Machine-learning estimates, not calculations

| compound | theory | remark | result |
|---|---|---|---|
| MAX-phase Ti2GaN(0001) on a tetragonal V3B2(110) substrate | ML-r2SCAN+rVV10 | - | work per unit area to separate the interface into two free surfaces 5.63 J m⁻² |
| Li(110) on Ta2O5(110) (B-type pentoxide structure) | ML-r2SCAN+rVV10 | this method failed a lab check: a work of adhesion's change between two substrates | reversible work per unit area to separate the interface into two free surfaces 2.15 J m⁻² |
| Ca(001) on LaInO3(001) (orthorhombic perovskite structure) | ML-r2SCAN+rVV10 | this method failed a lab check: a work of adhesion's change between two substrates | reversible work per unit area to separate the interface into two free surfaces 2.4 J m⁻² |
| cubic Pd3Sn(111) on a rhombohedral Y2C(0001) substrate | ML-r2SCAN+rVV10 | - | work per unit area to separate the interface into two free surfaces 3.16 J m⁻² |
| orthorhombic NbB(010) on a rhombohedral CaCN2(01-12) substrate | ML-r2SCAN+rVV10 | this method failed a lab check: work of separation | work per unit area to separate the interface into two free surfaces 1.18 J m⁻² |
| monoclinic PbTi3O7(001) on a monoclinic LuTaO4(010) substrate | ML-r2SCAN+rVV10 | - | work per unit area to separate the interface into two free surfaces 1.21 J m⁻² |
| hexagonal SrPd5(10-10) on a cubic ZrRu(100) substrate | ML-r2SCAN+rVV10 | - | work per unit area to separate the interface into two free surfaces 4.73 J m⁻² |
| cubic ZrB12(110) on a hexagonal AlB2(0001) substrate | ML-r2SCAN+rVV10 | - | work per unit area to separate the interface into two free surfaces 3.1 J m⁻² |
| hexagonal Tm(10-10) on a tetragonal Ba4Sb2O(001) substrate | ML-r2SCAN+rVV10 | this method failed a lab check: work of separation | work per unit area to separate the interface into two free surfaces 1.1 J m⁻² |
| TiN(001) on YVO4(110) | ML-r2SCAN+rVV10 | this method failed a lab check: a work of adhesion's change between two substrates | reversible work per unit area to separate the interface into two free surfaces 1.01 J m⁻² |
| La(111) on β-gallia-structured Al2O3(100) | ML-r2SCAN+rVV10 | this method failed a lab check: a work of adhesion's change between two substrates | reversible work per unit area to separate the interface into two free surfaces 0.66 J m⁻² |
| Pm-3m TiTc(111) on Pm-3m MgPd(110) | ML-r2SCAN+rVV10 | - | work per unit area to separate the interface into two free surfaces 2.83 J m⁻² |
| P63/mmc Co(10-10) on Pm-3m TbMg(111) | ML-r2SCAN+rVV10 | - | work per unit area to separate the interface into two free surfaces 3.15 J m⁻² |
| fcc Pt(100) on an orthorhombic InGaN2(110) [wurtzite (10-10)] substrate | ML-r2SCAN+rVV10 | this method failed a lab check: work of separation | work per unit area to separate the interface into two free surfaces 2.81 J m⁻² |
| L10 NbIr(100) on a β-Ta2N(10-10) substrate | ML-r2SCAN+rVV10 | - | work per unit area to separate the interface into two free surfaces 4.87 J m⁻² |
| P4/nmm TaMoN(001) on Fm-3m BaTe(100) | ML-r2SCAN+rVV10 | this method failed a lab check: work of separation | work per unit area to separate the interface into two free surfaces 0.78 J m⁻² |
| tetragonal Zr5Te4(100) on a rhombohedral RbSmO2(10-14) substrate | ML-r2SCAN+rVV10 | this method failed a lab check: work of separation | work per unit area to separate the interface into two free surfaces 0.47 J m⁻² |
| Pnna GeAsSe(001) on Pm-3m K3AuO(100) | ML-r2SCAN+rVV10 | - | work per unit area to separate the interface into two free surfaces 0.48 J m⁻² |
| TaN(10-11) (P-62m) on a monoclinic NbSe3(001) substrate | ML-r2SCAN+rVV10 | - | work per unit area to separate the interface into two free surfaces 1.33 J m⁻² |
| P-31c Ti6O(0001) on F-43m ZnS(111)B | ML-r2SCAN+rVV10 | this method failed a lab check: work of separation | work per unit area to separate the interface into two free surfaces 3 J m⁻² |
| rhombohedral NaHoS2(10-11) on a post-perovskite CaPtO3(110) substrate | ML-r2SCAN+rVV10 | - | work per unit area to separate the interface into two free surfaces 1.75 J m⁻² |
| P6/mmm TaB2(0001) on Fm-3m Pb(100) | ML-r2SCAN+rVV10 | - | work per unit area to separate the interface into two free surfaces 2.57 J m⁻² |
| cubic ScAs(100) on a rhombohedral PdCoO2(0001) substrate | ML-r2SCAN+rVV10 | - | work per unit area to separate the interface into two free surfaces 3.53 J m⁻² |
| P-6m2 ZrTe(10-10) on P4/mmm CoPt(001) | ML-r2SCAN+rVV10 | - | work per unit area to separate the interface into two free surfaces 2.21 J m⁻² |
| orthorhombic Sr2Sn(100) on a hexagonal AlN(11-20) substrate | ML-r2SCAN+rVV10 | - | work per unit area to separate the interface into two free surfaces 1.01 J m⁻² |
| Pm-3n W(100) on I41md NbAs(001) | ML-r2SCAN+rVV10 | - | work per unit area to separate the interface into two free surfaces 6.23 J m⁻² |
| orthorhombic Li2PdO2(011) on a 4H SiC(10-10) substrate | ML-r2SCAN+rVV10 | - | work per unit area to separate the interface into two free surfaces 1.85 J m⁻² |
| tetragonal MgF2(100) on a rhombohedral RbLuSe2(10-14) substrate | ML-r2SCAN+rVV10 | - | work per unit area to separate the interface into two free surfaces 0.61 J m⁻² |
| Fm-3m LaSb(100) on Ia-3 AgSbF6(110) | ML-r2SCAN+rVV10 | this method failed a lab check: work of separation | work per unit area to separate the interface into two free surfaces 0.77 J m⁻² |
| C49 ZrSi2(010) on an orthorhombic Sr3Sn2O7(100) substrate | ML-r2SCAN+rVV10 | this method failed a lab check: work of separation | work per unit area to separate the interface into two free surfaces 1.18 J m⁻² |
| P3121 IrGe4(10-11) on P21/m ZrTe3(001) | ML-r2SCAN+rVV10 | - | work per unit area to separate the interface into two free surfaces 0.5 J m⁻² |
| hexagonal LaGa2(10-12) on a bcc Nb(110) substrate | ML-r2SCAN+rVV10 | - | work per unit area to separate the interface into two free surfaces 2.72 J m⁻² |